{"compound": "tetragonal Sr7Y2O10", "space_group": "P4/ncc, No. 130", "method": "ML-HSE", "predicted VBM–CBM gap [eV]": 4.4}
{"compound": "BeCd3Te3Se", "space_group": "Pm", "method": "ML-GW (G0W0 from r2SCAN)", "predicted VBM–CBM gap [eV]": 2.2}
{"compound": "trigonal Ge2La2Se5", "space_group": "P-3m1, No. 164", "method": "ML-DD-r2SCANH with spin-orbit coupling", "predicted VBM–CBM gap [eV]": 1.4}
{"compound": "hexagonal Ni16OS15", "space_group": "P-6m2, No. 187", "method": "ML-DD-r2SCANH with spin-orbit coupling", "predicted VBM–CBM gap [eV]": 1.0}
{"compound": "orthorhombic Na3InY2S6", "space_group": "P2221, No. 17", "method": "ML-HSE", "predicted VBM–CBM gap [eV]": 3.0}
{"compound": "monoclinic NaMgSbAs2O9", "space_group": "Pc, No. 7", "method": "ML-HSE", "predicted VBM–CBM gap [eV]": 4.3}
{"compound": "orthorhombic MgZnMoO4", "space_group": "Imma, No. 74", "method": "ML-HSE", "predicted VBM–CBM gap [eV]": 1.5}
{"compound": "rhombohedral KNa2GdBr6", "space_group": "R3, No. 146", "method": "ML-HSE", "predicted VBM–CBM gap [eV]": 5.4}
{"compound": "hexagonal Ce3ZnAlS7", "space_group": "P63, No. 173", "method": "ML-HSE", "predicted VBM–CBM gap [eV]": 3.3}
{"compound": "triclinic Cs3Na6Ti2Au3S4", "space_group": "P-1, No. 2", "method": "ML-DD-RSH-CAM with spin-orbit coupling", "predicted VBM–CBM gap [eV]": 1.4}
{"compound": "tetragonal Rb3Ga3Bi3H5", "space_group": "I-4m2, No. 119", "method": "ML-HSE", "predicted VBM–CBM gap [eV]": 0.8}
{"compound": "trigonal GaTaBr6", "space_group": "P312, No. 149", "method": "ML-G0W0 with spin-orbit coupling", "predicted VBM–CBM gap [eV]": 2.5}
{"compound": "monoclinic HgMn2UO6", "space_group": "P2, No. 3", "method": "ML-HSE", "predicted VBM–CBM gap [eV]": 2.0}
{"compound": "rhombohedral La30SnN30S", "space_group": "R-3, No. 148", "method": "ML-HSEsol", "predicted VBM–CBM gap [eV]": 0.7}
{"compound": "monoclinic Tl(NH3)(NH2)F2", "space_group": "P21/c, No. 14", "method": "ML-HSE", "predicted VBM–CBM gap [eV]": 3.6}
{"compound": "orthorhombic Ni2SiO4", "space_group": "Fddd, No. 70", "method": "ML-HSE", "predicted VBM–CBM gap [eV]": 4.7}
{"compound": "cubic Ca2SrBiO6", "space_group": "Fm-3m, No. 225", "method": "ML-HSE", "predicted VBM–CBM gap [eV]": 0.0}
{"compound": "orthorhombic RhAsSe", "space_group": "Pna21, No. 33", "method": "ML-DD-r2SCANH with spin-orbit coupling", "predicted VBM–CBM gap [eV]": 1.1}
{"compound": "monoclinic K3Co2Te4", "space_group": "C2/c, No. 15", "method": "ML-HSE", "predicted VBM–CBM gap [eV]": 1.2}
{"compound": "Hg16Be16Se31S", "space_group": "C2", "method": "ML-HSEsol", "predicted VBM–CBM gap [eV]": 1.8}
{"compound": "rhombohedral RaAs2H6", "space_group": "R3m, No. 160", "method": "ML-HSE", "predicted VBM–CBM gap [eV]": 2.4}
{"compound": "BaSrMgSb2", "space_group": "Cmc21", "method": "ML-HSE", "predicted VBM–CBM gap [eV]": 1.1}
{"compound": "trigonal Ba16Zr7Mn2Be7O48", "space_group": "P-3m1, No. 164", "method": "ML-HSE", "predicted VBM–CBM gap [eV]": 0.6}
{"compound": "tetragonal AgMg2InTe4", "space_group": "I-42m, No. 121", "method": "ML-DD-r2SCANH with spin-orbit coupling", "predicted VBM–CBM gap [eV]": 2.3}
{"compound": "orthorhombic NaSi3O4", "space_group": "Pbca, No. 61", "method": "ML-HSE", "predicted VBM–CBM gap [eV]": 3.2}
{"compound": "monoclinic BaSr2TeO6", "space_group": "P21/c, No. 14", "method": "ML-HSE", "predicted VBM–CBM gap [eV]": 5.0}
{"compound": "tetragonal Rb2SrSnO4", "space_group": "I-4, No. 82", "method": "ML-HSE", "predicted VBM–CBM gap [eV]": 4.0}
{"compound": "tetragonal BeInGaSe4", "space_group": "I-4, No. 82", "method": "ML-HSE", "predicted VBM–CBM gap [eV]": 2.5}
{"compound": "monoclinic La2ZnZrO6", "space_group": "P21/c, No. 14", "method": "ML-HSE", "predicted VBM–CBM gap [eV]": 5.6}
{"compound": "monoclinic Li2Sr6Mg3ZrS12", "space_group": "Cm, No. 8", "method": "ML-DD-RSH-CAM with spin-orbit coupling", "predicted VBM–CBM gap [eV]": 3.4}
{"compound": "monoclinic SrInON", "space_group": "Cm, No. 8", "method": "ML-HSE", "predicted VBM–CBM gap [eV]": 1.9}
{"compound": "Mg3WN4", "space_group": "P21", "method": "ML-G0W0 with spin-orbit coupling", "predicted VBM–CBM gap [eV]": 5.0}